Surrogate-model predictions for known or invented materials (not calculations)

Crystal, Method, Remark, Unrelaxed W_sep [J/m2]
"Al₂O₃ covered by InNb, with 2 interfacial O atoms per nm²", ML-r²SCAN, a learned potential made the glass, 1.36
ZrO₂ covered by Ni₃Sr, ML-r²SCAN, a learned potential made the glass, 2.29